{"formula": "Hf2LiN3", "sg": "No. 164", "xc": "ML-HSE06", "predicted energy gap including spin-orbit interaction [eV]": 2.35}
{"formula": "Hf3Zr2GaNiAg2Ir", "sg": "I4/mmm", "xc": "ML-r2SCAN", "imaginary part of the dielectric constant at a wavelength of 633 nm": 18.9}
{"formula": "Cu2RhAl", "sg": "P4/mmm", "xc": "ML-r2SCAN", "mass density [g/cm³]": 8.54}
{"formula": "Ga2Ti3Si3", "sg": "No. 47", "xc": "ML-r2SCAN", "universal anisotropy": 0.30}
{"formula": "Bi2La4LiNaO11", "sg": "No. 14", "xc": "ML-r2SCAN", "electron effective mass m_e* along the c direction [mₑ]": 3.0}
{"formula": "V6Fe3GePt2", "sg": "No. 120", "xc": "ML-r2SCAN", "VLT (10 nm film) [%]": 15.5}
{"formula": "PbSnFeAl2S2", "sg": "No. 1", "case": "at 300 kelvin", "xc": "ML-r2SCAN+rVV10", "median velocity of the phonons responsible for heat conduction [km s⁻¹]": 2.07}
{"formula": "Ca6O8Si", "sg": "No. 8", "xc": "ML-r2SCAN shifted to the HSE06 gap", "V_d": 43.7}
{"formula": "AlMoInZr", "sg": "No. 216", "xc": "ML-r2SCAN", "imaginary part of the dielectric constant at a wavelength of 633 nm": 18.0}
{"formula": "Fe2K3Cs3Se3S3", "sg": "No. 14", "xc": "ML-r2SCAN+U", "characteristic Debye temperature Θ [K]": 171}
{"formula": "Zn2RhBa2", "sg": "No. 12", "xc": "ML-r2SCAN", "Q_LSP (−ε′/ε″) at 633 nm": 0.17}
{"formula": "Ni6CuMo", "sg": "No. 123", "xc": "ML-r2SCAN", "lowest of the three principal unscreened plasma energies [eV]": 2.27}